Surrogate-model predictions for materials that may not exist (not first-principles results)

We ran an ML model of the study of a defect (r²SCAN+rVV10, against HSE06's band edges) on the In_i defect in Ga4Sb2SnTe (I-42m) (remark: further charges may be stable) and found that its defect's formation energy in mid-gap, under the growth that favours it is 2.40 eV.
When O vacancy in B2TeO5 (C2/c) (in the growth that favours it most) is calculated with ML-r²SCAN with HSE06 band edges (remark: further charges may be stable), the formation energy with Fermi level in mid gap is 2.10 eV.
We ran ML-r²SCAN+rVV10 with HSE06 band edges on the Zn_Ba defect in Ba2N2Zn (Ibam) (in the growth that favours it most) (remark: further charges may be stable) and found that its formation energy with Fermi level in mid gap is 1.92 eV.
We ran an ML model of the study of a defect (r²SCAN, against HSE06's band edges) on Tm on Cu's site in NaCuBeSnS4 (I-4) (remark: further charges may be stable) and found that its defect's formation energy in mid-gap, under the growth that favours it is 2.83 eV.
We ran ML-r²SCAN+rVV10 with HSE06 band edges on N on S's site in Ag3NbS4 (P-43m) (in the growth that favours it most) (remark: further charges may be stable) and found that its formation energy with Fermi level in mid gap is 3.04 eV.
We ran ML-r²SCAN with HSE06 band edges on the Zr_Hf defect in CHf7O16 (P1) (in the growth that favours it most) (remark: further charges may be stable) and found that its formation energy with Fermi level in mid gap is 0.22 eV.
We ran an ML model of the study of a defect (r²SCAN, against HSE06's band edges) on the H_i defect in ErO4V (I41/a) (remark: further charges may be stable) and found that its defect's formation energy in mid-gap, under the growth that favours it is 0.37 eV.
When the La_Au defect in AuLaTe2 (P-421m) (in the growth that favours it most) is calculated with ML-r²SCAN+rVV10 with HSE06 band edges (remark: further charges may be stable), the formation energy with Fermi level in mid gap is 2.26 eV.
We ran ML-r²SCAN with HSE06 band edges on cesium incorporated on the zinc sublattice in SZn (F-43m) (in the growth limit that most favours this defect) (remark: further charges may be stable) and found that its formation energy with Fermi level in mid gap is 3.42 eV.
We ran ML-r²SCAN with HSE06 band edges on the P_i defect in N7P3Sb2 (P-421m) (in the growth that favours it most) (remark: further charges may be stable) and found that its formation energy with Fermi level in mid gap is 5.28 eV.
When Zn vacancy in ZnBeTe2 (I-42d) (in the growth that favours it most) is calculated with ML-r²SCAN with HSE06 band edges (remark: further charges may be stable), the formation energy with Fermi level in mid gap is -0.09 eV.
We ran ML-r²SCAN with HSE06 band edges on Sr vacancy in Sr2P2O7 (Pnma) (in the growth that favours it most) (remark: further charges may be stable) and found that its formation energy with Fermi level in mid gap is -0.51 eV.